stack with a mixed oxide of lanthanum (50%) and rubidium (50%) between amorphous SiO$_2$ and amorphous HfO$_2$ at a coverage of 3.6×10¹⁴ cations/cm² by ML-DFT (r2SCAN) (remark: a learned potential made the glass; this method failed a lab check; the HfO2 is largely crystalline) => V$_{th}$ shift -1.36 V
a-SiO$_2$/a-HfO$_2$ interface with Tc–Zr oxide interlayer (cation ratio 75:25) by ML-DFT (r2SCAN) (remark: a learned potential made the glass; this method failed a lab check; the HfO2 is largely crystalline) => V$_{th}$ shift -0.18 V
amorphous SiO2/HfO2 with an oxide layer of 50% Be and 50% La by ML-DFT (r2SCAN) (remark: a learned potential made the glass; this method failed a lab check; the HfO2 is largely crystalline) => V$_{th}$ shift -0.35 V
stack with In oxide between amorphous SiO$_2$ and amorphous HfO$_2$ at a coverage of 10.9×10¹⁴ cations/cm² by ML-DFT (r2SCAN) (remark: a learned potential made the glass; this method failed a lab check; the HfO2 is largely crystalline) => V$_{th}$ shift -0.17 V
stack with a mixed oxide of indium (50%) and tin (50%) between amorphous SiO$_2$ and amorphous HfO$_2$ at a coverage of 3.6×10¹⁴ cations/cm² by ML-DFT (r2SCAN) (remark: a learned potential made the glass; this method failed a lab check; the HfO2 is largely crystalline) => V$_{th}$ shift -0.08 V
a-SiO$_2$/a-HfO$_2$ interface with B–Sc oxide interlayer (cation ratio 50:50) by ML-DFT (r2SCAN) (remark: a learned potential made the glass; this method failed a lab check; the HfO2 is largely crystalline) => V$_{th}$ shift -0.17 V
stack with a mixed oxide of bismuth (50%) and scandium (50%) between amorphous SiO$_2$ and amorphous HfO$_2$ at a coverage of 10.9×10¹⁴ cations/cm² by ML-DFT (r2SCAN) (remark: a learned potential made the glass; this method failed a lab check; the HfO2 is largely crystalline) => V$_{th}$ shift -0.46 V
a-SiO$_2$/a-HfO$_2$ interface with Y–Be oxide interlayer (cation ratio 75:25) by ML-DFT (r2SCAN) (remark: a learned potential made the glass; this method failed a lab check; the HfO2 is largely crystalline) => V$_{th}$ shift -0.30 V
a-SiO$_2$/a-HfO$_2$ interface with Ac–Dy oxide interlayer (cation ratio 75:25) by ML-DFT (r2SCAN) (remark: a learned potential made the glass; this method failed a lab check; the HfO2 is largely crystalline) => V$_{th}$ shift -0.55 V
a-SiO$_2$/a-HfO$_2$ interface with Be–V oxide interlayer (cation ratio 75:25) by ML-DFT (r2SCAN) (remark: a learned potential made the glass; this method failed a lab check; the HfO2 is largely crystalline) => V$_{th}$ shift 0.09 V
a-SiO$_2$/a-HfO$_2$ interface with Sc–Mg oxide interlayer (cation ratio 50:50) by ML-DFT (r2SCAN) (remark: a learned potential made the glass; this method failed a lab check; the HfO2 is largely crystalline) => V$_{th}$ shift -0.26 V
a-SiO$_2$/a-HfO$_2$ interface with B–Ta oxide interlayer (cation ratio 50:50) by ML-DFT (r2SCAN) (remark: a learned potential made the glass; this method failed a lab check; the HfO2 is largely crystalline) => V$_{th}$ shift -0.22 V